According to ML-hybrid DFT (HSE06), melt-quenched amorphous Ge60S11Se12Si17 (remark: a learned potential made the glass) has an estimated band gap E_g excluding band-tail states of 1.66 eV. According to ML-hybrid DFT (HSE06), melt-quenched amorphous Si0.73La0.21Ti0.06O1.895 (remark: a learned potential made the glass) has an estimated gap with tail states of 5.19 eV. At the ML-hybrid DFT (HSE06) level, melt-quenched amorphous Sr0.49Si0.31Ta0.2OxNy (N/(N+O) = 0.15) (remark: a learned potential made the glass) shows an estimated gap with tail states of 4.29 eV. At the ML-r2SCAN+D3 level, amorphous Ga7S8As5Se80 (remark: a learned potential made the glass) shows an estimated band gap E_g excluding band-tail states of 1.48 eV. At the ML-r2SCAN+D3 level, melt-quenched amorphous Ga13Ge31S8Se48 (remark: a learned potential made the glass) shows an estimated band gap E_g excluding band-tail states of 1.72 eV. According to ML-hybrid DFT (HSE06), melt-quenched amorphous Ge31Se35Si16Te18 (remark: a learned potential made the glass) has an estimated band gap E_g excluding band-tail states of 1.79 eV. At the ML-hybrid DFT (HSE06) level, melt-quenched amorphous As11Sb18Se53Si18 (remark: a learned potential made the glass) shows an estimated band gap E_g excluding band-tail states of 2.28 eV. At the ML-hybrid DFT (HSE06) level, melt-quenched amorphous Si0.78La0.19Ti0.03O1.905 (remark: a learned potential made the glass) shows an estimated gap with tail states of 5.45 eV. At the ML-r2SCAN+D3 level, amorphous Sb25Ge29Se27Te19 (remark: a learned potential made the glass) shows an estimated band gap E_g excluding band-tail states of 1.10 eV. At the ML-hybrid DFT (HSE06) level, melt-quenched amorphous Y0.45Si0.28Sr0.27O1.505 (remark: a learned potential made the glass) shows an estimated gap with tail states of 5.13 eV. At the ML-hybrid DFT (HSE06) level, melt-quenched amorphous Ti0.51Si0.49O2 (remark: a learned potential made the glass) shows an estimated gap with tail states of 4.40 eV. According to ML-DFT (r2SCAN), melt-quenched amorphous Si0.53Mg0.29Y0.18OxNy (N/(N+O) = 0.36) (remark: a learned potential made the glass) has an estimated gap with tail states of 3.41 eV. At the ML-hybrid DFT (HSE06) level, melt-quenched amorphous Si0.76Sc0.2Y0.04O1.88 (remark: a learned potential made the glass) shows an estimated gap with tail states of 5.77 eV. According to ML-DFT (r2SCAN), melt-quenched amorphous Si0.81Sc0.19O1.905 (remark: a learned potential made the glass) has an estimated gap with tail states of 4.50 eV. At the ML-hybrid DFT (HSE06) level, amorphous Si56Mg20Y20Ti4 oxide (remark: a learned potential made the glass) shows an estimated gap with tail states of 4.95 eV. At the ML-hybrid DFT (HSE06) level, melt-quenched amorphous Si0.5Ti0.5OxNy (N/(N+O) = 0.32) (remark: a learned potential made the glass) shows an estimated gap with tail states of 2.93 eV. At the ML-hybrid DFT (HSE06) level, melt-quenched amorphous As34Ge35Se8Si23 (remark: a learned potential made the glass) shows an estimated band gap E_g excluding band-tail states of 1.68 eV. At the ML-hybrid DFT (HSE06) level, melt-quenched amorphous Si0.88Mg0.12O1.88 (remark: a learned potential made the glass) shows an estimated gap with tail states of 5.84 eV. At the ML-DFT (r2SCAN) level, melt-quenched amorphous Si0.61Ta0.39OxNy (N/(N+O) = 0.4) (remark: a learned potential made the glass) shows an estimated gap with tail states of 2.36 eV. At the ML-hybrid DFT (HSE06) level, melt-quenched amorphous Ge37S35Sb23Se5 (remark: a learned potential made the glass) shows an estimated band gap E_g excluding band-tail states of 1.62 eV. At the ML-r2SCAN+D3 level, melt-quenched amorphous As6Ge20Sb33Se41 (remark: a learned potential made the glass) shows an estimated band gap E_g excluding band-tail states of 1.21 eV. At the ML-r2SCAN+D3 level, melt-quenched amorphous Ga20Sb25Se44Te11 (remark: a learned potential made the glass) shows an estimated band gap E_g excluding band-tail states of 1.46 eV. At the ML-hybrid DFT (HSE06) level, amorphous Si63La21Hf16 oxide (remark: a learned potential made the glass) shows an estimated gap with tail states of 5.76 eV. At the ML-DFT (r2SCAN) level, melt-quenched amorphous Si0.74Al0.26OxNy (N/(N+O) = 0.07) (remark: a learned potential made the glass) shows an estimated gap with tail states of 4.29 eV. According to ML-hybrid DFT (HSE06), melt-quenched amorphous As14Si24Te62 (remark: a learned potential made the glass) has an estimated band gap E_g excluding band-tail states of 1.63 eV. At the ML-r2SCAN+D3 level, melt-quenched amorphous As8Sb82Si10 (remark: a learned potential made the glass) shows an estimated band gap E_g excluding band-tail states of 1.09 eV. According to ML-hybrid DFT (HSE06), amorphous As23S11Se66 (remark: a learned potential made the glass) has an estimated band gap E_g excluding band-tail states of 2.24 eV. At the ML-r2SCAN+D3 level, melt-quenched amorphous As9Ge19Se58Si14 (remark: a learned potential made the glass) shows an estimated band gap E_g excluding band-tail states of 1.82 eV. At the ML-DFT (r2SCAN) level, amorphous Ge–Sc–Ta–O (24.5 at.% Ge, 5.4 at.% Sc, 3.7 at.% Ta and 66.4 at.% O) (remark: a learned potential made the glass) shows an estimated gap with tail states of 3.74 eV. At the ML-hybrid DFT (HSE06) level, amorphous Si75Y22Ta3 oxynitride with 28% N (remark: a learned potential made the glass) shows an estimated gap with tail states of 4.44 eV. According to ML-DFT (r2SCAN), melt-quenched amorphous Si0.69Al0.23Y0.08O1.845 (remark: a learned potential made the glass) has an estimated gap with tail states of 4.75 eV. According to ML-hybrid DFT (HSE06), melt-quenched amorphous S64Si36 (remark: a learned potential made the glass) has an estimated band gap E_g excluding band-tail states of 3.72 eV.